Machine-learning estimates, not calculations

cubic In2O3 [Ia-3], diffusion of O-site P via O vacancies, bixbyite, q=-1; estimated HSE06 hybrid DFT; migration barrier: 3.05 eV
tetragonal TiO2 [I41/amd], diffusion of O-site Te via O vacancies, anatase, q=0; ML-r2SCAN meta-GGA; migration barrier: 2.9 eV
Si [Fd-3m], Au migration by the vacancy mechanism, diamond-cubic, on Si's site, paired with a vacancy of Si, charge 0; ML-r2SCAN meta-GGA; migration barrier: 1.24 eV
cubic BN [F-43m], diffusion of B-site Y via B vacancies, zinc-blende, q=-3; ML-predicted HSE06 hybrid DFT; migration barrier: 3.68 eV
cubic Cu2O [Pn-3m], Ti diffusing interstitially, cuprite, q=+4; surrogate r2SCAN meta-GGA; migration barrier: 0.86 eV
cubic GaP [F-43m], diffusion of P-site N via P vacancies, zinc-blende, q=-3; estimated r2SCAN meta-GGA; migration barrier: 2.77 eV
cubic ZnSe [F-43m], diffusion of Zn-site W via Zn vacancies, zinc-blende, q=-1; ML-estimated r2SCAN meta-GGA; migration barrier: 1.9 eV
cubic CdTe [F-43m], diffusion of Cd-site Ti via Cd vacancies, zinc-blende, q=-3; surrogate r2SCAN meta-GGA; migration barrier: 1.34 eV